Rough figures, taken from calculations and perturbed at random

Formula  Space group  System  Functional  Remark  Result
β-Si3N4  -  nearest-neighbour pair of Mg at a site normally held by Si and O at a site normally held by N  approximate HSE06  the host may rearrange around Mg_Si–O_N(-3); the host may rearrange around O_N(-1)  pair binding energy at total charge -3 -0.56 eV
diamond cubic Si  Fd-3m  nearest-neighbour pair of substitutional S on the Si site and a single Zn atom replacing Si  approximate HSE06  -  binding energy (positive if they attract) (Fermi level at mid-gap) 2.43 eV
monoclinic ZrO2  -  C on O's site next to Ga on Zr's site  approximate HSE06  -  binding energy in the neutral charge state 3.91 eV
4H-SiC  -  Cl_C-Si_C pair  approximate HSE06  -  binding energy (positive if they attract) (Cl_C(-1) + Si_C(0) → Cl_C–Si_C(-1)) -0.11 eV
crystalline InGaZnO4, with Ga and Zn ordered in rows  -  O vacancy beside Zn at a Ga site  approximate HSE06  -  complex binding energy for total charge -1 0.16 eV
HfZrO4  Pc  W_Hf-Y_Hf complex, an ordered alloy  approximate HSE06  -  binding energy (positive if they attract) (between neutral defects) 3.07 eV
sinoite (Si2N2O)  -  nearest-neighbor pair of a vacant N site and a F_O substitution  approximate HSE06  F_O–v_N can rearrange into a lower defect; v_N can rearrange into a lower defect  binding energy at E_F = the conduction band's bottom -0.24 eV
polar orthorhombic HfO2  -  Al_Hf substitutional defect adjacent to substitutional Al on the Hf site  approximate HSE06  the host may rearrange around Al_Hf–Al_Hf(0)  reaction energy gain for Al_Hf(0) + Al_Hf(0) → Al_Hf–Al_Hf(0) 1.14 eV
diamond-cubic Ge  -  vacant Ge site beside P on the Ge site  approximate HSE06  -  binding energy (positive if they attract) (Fermi level at the conduction band's bottom) 1.24 eV
ZB InP  -  Mg substituting for In with O occupying one P site as its nearest neighbour  approximate HSE06  -  defect-pair binding energy for Mg_In(-1) + O_P(+1) → Mg_In–O_P(0) 1.44 eV
2H-WSe2  -  Se vacancy beside P substituting for Se  approximate HSE06  -  defect-pair binding energy for P_Se(-1) + v_Se(0) → P_Se–v_Se(-1) -0.13 eV
monoclinic Ga2O3  -  substitutional Cl on the O site paired with a single S atom replacing O at nearest-neighbour distance  approximate HSE06  -  defect-pair binding energy for Cl_O(+1) + S_O(0) → Cl_O–S_O(+1) 0.12 eV
bulk hexagonal BN  -  C_B substitutional defect in the first coordination shell of the C_B substitutional defect  approximate HSE06  -  pair binding energy at total charge +2 -1.56 eV
wurtzite AlN  -  vacant Al site with B on the Al sublattice as its nearest neighbour  approximate HSE06  B_Al–v_Al can rearrange into a lower defect; v_Al can rearrange into a lower defect  Fermi-level-dependent binding energy at the conduction band's bottom 0.4 eV
cubic GaP  -  1NN complex of Zn occupying one Ga site with Si on the Ga sublattice  approximate HSE06  -  fixed-charge binding energy for Si_Ga(+1) + Zn_Ga(-1) → Si_Ga–Zn_Ga(0) 0.55 eV
HfSiO4  I41/amd  Si_Hf substitution beside P on the Si site  approximate HSE06  P_Si–Si_Hf(-5) can rearrange into a lower defect; P_Si–Si_Hf(-5) may not be converged; some electrons of P_Si(-3) may be the host's own  stabilization energy of the pair in P_Si(-3) + Si_Hf(-2) → P_Si–Si_Hf(-5) 1.34 eV
zinc-blende ZnSe  -  extra, interstitial hydrogen atom beside a chlorine atom occupying a selenium site  approximate HSE06  -  binding energy at E_F = the conduction band's bottom 0.82 eV
wurtzite GaN  -  P_N-N_i pair  approximate HSE06  -  E_B (neutral) 0.02 eV
rutile GeO2  -  Sb_Ge-Sb_Ge pair  approximate HSE06  -  binding energy (positive if they attract) (Fermi level at the conduction band's bottom) -0.4 eV
hexagonal La2O3  -  Sr at a La site next to a vacancy on the La site  approximate HSE06  -  binding energy (attraction positive) for Sr_La(-1) + v_La(-3) → Sr_La–v_La(-4) -0.55 eV
bulk 2H-MoS2  -  nearest-neighbour pair of Cl at a site normally held by S and one Ti atom in place of a host Mo atom  approximate HSE06  -  binding energy (positive if they attract) (Cl_S(+1) + Ti_Mo(-2) → Cl_S–Ti_Mo(-1)) 1.2 eV
α-quartz SiO2  -  nearest-neighbor pair of hafnium at a silicon site and carbon replacing a silicon atom  approximate HSE06  C_Si–Hf_Si can rearrange into a lower defect  binding energy of the neutral pair 0.82 eV
zinc-blende CdTe  F-43m  vacancy on the Cd sublattice next to the Ag_Cd substitutional defect  approximate HSE06  Ag_Cd–v_Cd can rearrange into a lower defect  binding energy when E_F lies at the valence band's top 0.49 eV
zinc-blende GaAs  -  one Ga atom in place of a host As atom and the As monovacancy side by side  approximate HSE06  Ga_As–v_As can rearrange into a lower defect; v_As can rearrange into a lower defect  complex binding energy, Ga_As(+1) + v_As(+1) → Ga_As–v_As(+2) 1.11 eV
α-Al2O3  -  O at an interstitial site as a nearest neighbour of Hf on the Al sublattice  approximate HSE06  -  binding energy (positive if they attract) (Hf_Al(+1) + O_i(0) → Hf_Al–O_i(+1)) 0.37 eV
rutile SnO2  -  F_O-In_Sn complex  approximate HSE06  -  E_B (neutral) 3.29 eV
cubic diamond (C)  -  C atom at an interstitial site beside substitutional Sn on the C sublattice  approximate HSE06  Sn_C–C_i(-2) may not be converged  binding energy of the complex formed via Sn_C(0) + C_i(-2) → Sn_C–C_i(-2) 2.85 eV
rutile TiO2  -  Al on Ti's site next to Mg on Ti's site  approximate HSE06  sensitive to the host's soft mode; the host may rearrange around Al_Ti–Mg_Ti(+1)  binding energy evaluated at the host's own trapped hole's level 0.74 eV
fluorite CaF2  -  Y_Ca-V_F pair  approximate HSE06  -  neutral-state association energy 1.35 eV